A fitted model's guesses for real and hypothetical materials:

We ran ML-DFT (r2SCAN) on trigonal CaMgS2 (P3m1) and found that its shear modulus is 21.3 GPa.

We ran ML-r²SCAN+rVV10 with HSE06 band edges on a tetragonal tungsten disilicide (001)/tetragonal barium orthoplumbate (001) stack (remark: this method failed a lab check) and found that its electron barrier is -0.18 eV.

We ran ML-hybrid DFT (HSE06) on monoclinic Rb2TlSbCl6 (P2_1/c) and found that its predicted band gap is 2.70 eV.

When Mg and P on each other's sites in MgH2P2O7 (C2/c) (charge: 0) is calculated with ML-DFT (r2SCAN), the energy to exchange two nearby atoms is 3.85 eV.

We ran ML-DFT (r2SCAN) on trigonal Ra5Hf12N9O9 (P-31m) and found that its bulk modulus is 155 GPa.

We ran ML-DFT (r2SCAN) on the cubic Mn3TiSe4 (100) surface (P-43m) and found that its work function is 4.77 eV.

We ran ML-r²SCAN+rVV10 on Mg2CdZn2S5 (I-4m2) (remark: without LO-TO splitting) and found that its highest zone-center phonon is 391 cm⁻¹.

When Se on the Y site in orthorhombic YScSe3 (Cmcm) is calculated with ML-hybrid DFT (HSE06) (remark: further charges may be stable), the transition level above valence band (+1/0) is 0.25 eV.

We ran ML-DFT (r2SCAN) on orthorhombic Cr3Si5B (Pmmm) and found that its predicted band gap is 0.00 eV.

When orthorhombic Sr3Ag11 (Immm) is calculated with ML-DFT (r2SCAN), the shear modulus is 20.2 GPa.

We ran ML-hybrid DFT (HSE06) on tetragonal Ca2LaSbN4 (P4/mcc) and found that its predicted band gap is 1.51 eV.

When triclinic NiGe(MgO3)2 (P-1) is calculated with ML-r²SCAN+U (remark: without LO-TO splitting), the highest zone-center phonon is 754 cm⁻¹.

We ran ML-r²SCAN+rVV10 on Pt3Sn(111) on ruthenium diboride (110) (remark: this method failed a lab check) and found that its work of separation is 3.38 J/m².

When a-As–Te–Se (28 at.% As, 68 at.% Te and 4 at.% Se) is calculated with ML-r²SCAN+D3 (remark: a learned potential made the glass), the formation energy is 0.12 eV/atom.

When the In0.3125Ga0.6875As0.75Sb0.25–AlGaSb (Al content 93.75%) heterointerface grown on In0.125Al0.875Sb(001) is calculated with ML-HSE06 with spin–orbit coupling (remark: this method failed a lab check), the electron barrier from the first layer into the second is 1.31 eV.

We ran ML-HSE06 with spin–orbit coupling on AlP0.25Sb0.75/Hg0.0625Zn0.125Cd0.8125Se on InP(001) (remark: this method failed a lab check) and found that its hole barrier from the first layer into the second is 1.00 eV.